# Estimates from a network trained on simulations for real and hypothetical materials

| Crystal | Space group | Theory | Longitudinal sound velocity [km s⁻¹] |
|---|---|---|---|
| Ca₃NPd | Pm-3m | ML-r2SCAN | 5.38 |
| La3Au2Ge2 | C2/m | ML-r2SCAN | 3.52 |
| CsCuP3H5O12 | Pma2 | ML-r2SCAN | 3.98 |
| NNb₃Zr | Cm | ML-r2SCAN | 5.96 |
| Fe₉Sr₂Zr | R-3m | ML-r2SCAN | 4.67 |
| NiRh₃Sr₂ | R-3m | ML-r2SCAN | 4.47 |
| Co₂Ga₁₅La₁₂Ni | P4/mmm | ML-r2SCAN | 3.98 |
| Nb2PtS6 | C2/m | ML-r²SCAN+rVV10 | 3.99 |